Al3TeAsSe5 in Cc, (33-1) surface, from the bulk band edges; ML-hybrid DFT (HSE06); ionisation energy: 6.18 eV
Ga2TeSe4 in I4/m, (100) surface, from the bulk band edges; ML-hybrid DFT (HSE06); ionisation energy: 6.45 eV
(110)-oriented double perovskite Cs$_2$KAgF$_6$ surface, from the bulk band edges; ML-DFT (r2SCAN); ionisation energy: 6.99 eV
Fe2Ta4O13 in C2/c, (11-1) surface, from the bulk band edges; ML-DFT (r2SCAN); ionisation energy: 7.76 eV
(100)-oriented Zr$_2$TeO$_4$(AsO$_4$)$_2$ surface in No. 60, from the bulk band edges; ML-hybrid DFT (HSE06); ionisation energy: 9.05 eV
(001)-oriented calcium nitride hydride surface in No. 62, from the bulk band edges; ML-DFT (r2SCAN); ionisation energy: 3.44 eV
(010)-oriented Se$_3$H$_{12}$NNaO$_8$P$_2$ surface in No. 2, from the bulk band edges; ML-hybrid DFT (HSE06); ionisation energy: 6.48 eV
BiVSeO6 in P-31c, (0001) surface, from the bulk band edges; ML-hybrid DFT (HSE06); ionisation energy: 5.35 eV
(110)-oriented Cd$_4$Te$_2$SeS surface in No. 121, from the bulk band edges; ML-hybrid DFT (HSE06); ionisation energy: 5.99 eV
SrBi2O6 in P-31m, (10-10) surface, from the bulk band edges; ML-hybrid DFT (HSE06); ionisation energy: 7.96 eV
(01$\bar{1}$4)-oriented NaAl$_2$TaN$_4$ surface in No. 164, from the bulk band edges; ML-r²SCAN+rVV10; ionisation energy: 4.39 eV
(0001)-oriented Sc$_2$WO$_6$ surface in No. 149, from the bulk band edges; ML-r²SCAN+U; ionisation energy: 8.53 eV